Approximate values: calculated results with some random noise added.

Entry for Ir in hcp Co at 750 K: approximate r²SCAN ΔG_seg at grain boundaries = 0.11 eV.
Checked the approximate r²SCAN ΔG_seg at grain boundaries for Li in Ti at 550 K and got about 0.0 eV.
For the ΔG_seg at grain boundaries for hydrogen in copper at 850 K, the approximate r²SCAN value is -0.38 eV.
The table lists the approximate r²SCAN ΔG_seg at grain boundaries for tantalum in silver at 500 K as 0.03 eV.
Q: What is the approximate r²SCAN ΔG_seg at grain boundaries for sodium in tungsten at 850 K? A: about -1.17 eV.
In the approximate r²SCAN description of silver in platinum at 500 K, the ΔG_seg at grain boundaries is -0.2 eV.
For sulfur in iridium at 650 K, the approximate r²SCAN ΔG_seg at grain boundaries is about -1.51 eV.
Next is lithium in silver at 500 K, where approximate r²SCAN puts the ΔG_seg at grain boundaries at -0.30 eV.
At the approximate r²SCAN level, the ΔG_seg at grain boundaries for Sb in W at 400 K is -1.91 eV.
